Estimates, from a fitted model

For each compound: ML-estimated high-frequency dielectric constant; ML-estimated volume per atom V₀ [Å³]; ML-estimated fundamental band gap [eV]; ML-estimated thermal conductivity [W/(m K)]; ML-estimated θ_D [K]
Al3VSiWO12 is 3.0 13.53 3.83 3.55 515
Ba3Zn1.6Cd0.4As4 is 11 28.3 0.56 0.91 236
Cd7Hg2Te9 is 8 33.5 0.78 1.31 152
Y0.64In0.13Ga0.2254Al0.0046N is 6.3 14.23 2.58 2.78 457
HgGa2O4 is 4.1 11.86 2.98 4.25 327
Ti4V6O23 is 4.5 15.05 2.40 4.22 453
CuTiO3 is 4.9 10.98 2.52 4.08 451
MnBi0.1Sb1.9Te4 is 30 30.4 0.17 1.14 164
Sn3As4 is 22 24.5 0.58 12.5 237
NdBe3P3 is 11 15.62 0.48 6.3 505
Al12Mg2O22Sr2 is 2.6 12.53 6.60 3.92 593
Sc3Al4TbO12 is 3.8 9.79 6.36 4.53 734
Cs3Li6Tl2Cd2Sb5 is 10 28.7 0.59 0.83 178
BP0.98As0.02 is 9 11.83 2.12 237 951
LaBr2.7I0.3 is 4.1 32.0 4.90 0.78 171
Ca2MgCd4Cl14 is 3.0 25.4 5.81 1.12 201
Bi(GaO2)3 is 4.1 12.41 3.07 2.99 398
ReF4 (space group Pbca) is 2.7 13.38 2.53 2.82 240
Cd0.98Mn0.02Te is 7.3 33.2 1.58 3.71 157
Pb0.33Sn0.67Te is 43 32.0 0.09 1.97 191
Ga4.6Ho3O12Ti0.4 (space group Ia-3d) is 3.7 11.58 4.44 4.57 523
KDySe2 is 5.0 28.7 3.09 2.72 236
Cr2N4Sr3O16 is 2.9 12.88 2.89 1.67 333
LiScRh4O8 is 6.5 11.03 1.95 6.7 413
SrTb2Se4 is 6.4 27.1 2.20 1.51 228
Ca2Fe12Ni2O22 is 5.5 10.59 1.82 5.5 556
Fe0.48Cu0.52Cr2S4 is 11 17.31 0.72 2.83 379
Na3YF6 (space group Fm-3m, no. 225) is 1.8 14.02 10.03 2.84 391
LiGeSbO5 is 3.2 11.69 4.49 4.99 481
Zn2Si (space group Fm-3m, no. 225) is 16 17.27 0.90 12.2 404
Ba2Mg2Ga12O22 (space group R-3m, no. 166) is 3.3 12.72 4.72 3.81 442
Pb0.84Sn0.16Te (space group Fm-3m) is 35 32.9 0.14 1.61 175